Estimates from a network trained on simulations (not calculations).

Q: What does ML-r2SCAN+U give for Co₂O(AsO₄) (Pnnm)?
A: The atomic volume is 12 Å^3/atom.

Task: estimate the ML-DFT-r2SCAN result for KBa₂Ta₂MoO₉ (P3̄m1).
Answer: atomic volume 13 Å^3/atom

Q: What does ML-r2SCAN+rVV10 give for Ba₄BiTe₂Cl (I4/mmm)?
A: The atomic volume is 42 Å^3/atom.

Task: estimate the ML-DFT-r2SCAN result for Sr₂ZnAs₂ (Cmcm).
Answer: atomic volume 27 Å^3/atom

Q: What does ML-DFT-r2SCAN give for Mn₁₅GePd₄ (P4/mmm)?
A: The atomic volume is 15 Å^3/atom.

Q: What does ML-DFT-r2SCAN give for Mg2BeNb6Al2Pt (Pmm2)?
A: The atomic volume is 17 Å^3/atom.

Q: What does ML-DFT-r2SCAN give for Ca₂Mg₂Ag (Cmc2₁)?
A: The atomic volume is 28 Å^3/atom.

Task: estimate the ML-DFT-r2SCAN result for HfNi₄Zn₂Si (P4/mmm).
Answer: atomic volume 12 Å^3/atom